Estimated by a model fitted to DFT

Crystal & Functional & Remark & Work of separation W$_{sep}$ [J m⁻²] \\
\hline
R-3m Y2C(0001) on Pm-3m ZrRu(110) & surrogate r2SCAN+rVV10 & - & 2.79 \\
Pm-3m MgPd(111) on Cmce Ga(100) & surrogate r2SCAN+rVV10 & - & 2.78 \\
Im-3m Nb(100) on P63/mmc MoTe2(0001) & surrogate r2SCAN+rVV10 & this method failed a lab check: work of separation & 1.49 \\
hexagonal Pm (0001) on an ε-GaSe (0001) substrate & surrogate r2SCAN+rVV10 & this method failed a lab check: work of separation & 1.62 \\
tetragonal NbAs (001) on a tetragonal TiSb$_2$ (101) substrate & surrogate r2SCAN+rVV10 & - & 3.37 \\
P63/mmc NiSb(10-11) on P-3m1 ZrS2(0001) & surrogate r2SCAN+rVV10 & this method failed a lab check: work of separation & 1.03 \\
tetragonal Ta$_4$N$_5$ (100) on an orthorhombic Ag$_2$GeS$_3$ (100) substrate & surrogate r2SCAN+rVV10 & this method failed a lab check: work of separation & 1.87 \\
R-3m Ti8C5(01-15) on Fm-3m Au(111) & surrogate r2SCAN+rVV10 & - & 3.23 \\
cubic DyH$_2$ (111) on an orthorhombic Nb$_5$B$_6$ (010) substrate & surrogate r2SCAN+rVV10 & - & 2.65 \\
cubic Nb$_3$Pt (100) on a hexagonal Nb$_3$Se$_4$ (11$\bar{2}$0) substrate & surrogate r2SCAN+rVV10 & - & 2.02 \\
cubic RhSi (111) on a cubic Si (111) substrate & surrogate r2SCAN+rVV10 & this method failed a lab check: work of separation & 3.75 \\
bcc V (110) on a rock-salt KF (100) substrate & surrogate r2SCAN+rVV10 & this method failed a lab check: work of separation & 0.45 \\
hexagonal WB$_2$ (0001) on an orthorhombic PtSi (100) substrate & surrogate r2SCAN+rVV10 & - & 4.46 \\
fcc Pt (111) on an orthorhombic SiS$_2$ (010) substrate & surrogate r2SCAN+rVV10 & this method failed a lab check: work of separation & 0.72 \\
bcc Nb (110) on a fcc Ag (110) substrate & surrogate r2SCAN+rVV10 & - & 2.86 \\
413 MAX phase AlTi$_4$N$_3$ (0001) on a trigonal Pr$_2$O$_2$S (0001) substrate & surrogate r2SCAN+rVV10 & this method failed a lab check: work of separation & 2.13 \\